Estimates for ideal, clean interfaces

tetragonal FePt(101)/pyrochlore Bi2Ru2O7(111)
functional: surrogate r2SCAN+rVV10
interfacial work of separation: 1.9 J/m²

tetragonal MnIr(112)/cubic Ba3SnO(110)
functional: surrogate r2SCAN+rVV10
interfacial work of separation: 1.6 J/m²

Tl(0001)/HfO2(101) (tetragonal zirconia type)
functional: surrogate r2SCAN+rVV10
remark: this method failed a lab check: a work of adhesion's change between two substrates
interfacial work of separation: 0.5 J/m²

Al(111)/ilmenite-type ZnTiO3(0001)
functional: surrogate r2SCAN+rVV10
remark: this method failed a lab check: a work of adhesion's change between two substrates
interfacial work of separation: 1.1 J/m²

fcc Cu(110)/tetragonal Si3Ge(112) [diamond structure (110)]
functional: surrogate r2SCAN+rVV10
remark: this method failed a lab check: work of separation
interfacial work of separation: 2.8 J/m²

α-Al(110)/Co2Si-type Ni2Ge(101)
functional: surrogate r2SCAN+rVV10
interfacial work of separation: 3 J/m²

rhombohedral Bi4Se3(0001)/cubic GaSb(111)A
functional: surrogate r2SCAN+rVV10
remark: this method failed a lab check: work of separation
interfacial work of separation: 0.6 J/m²

hexagonal ScB2(11-20)/tetragonal SnO(001)
functional: surrogate r2SCAN+rVV10
remark: this method failed a lab check: work of separation
interfacial work of separation: 1 J/m²

1T-PtTe2(0001)/4H SiC(0001)B
functional: surrogate r2SCAN+rVV10
remark: this method failed a lab check: work of separation
interfacial work of separation: 0.9 J/m²

Nb(110)/calcite-type CaCO3(10−14)
functional: surrogate r2SCAN+rVV10
remark: this method failed a lab check: a work of adhesion's change between two substrates
interfacial work of separation: 0.9 J/m²

β-Co(111)/cubic BAs(111)B
functional: surrogate r2SCAN+rVV10
remark: this method failed a lab check: work of separation
interfacial work of separation: 2.7 J/m²

cubic Laves phase YRh2(100)/orthorhombic ZrSi(010)
functional: surrogate r2SCAN+rVV10
interfacial work of separation: 3.9 J/m²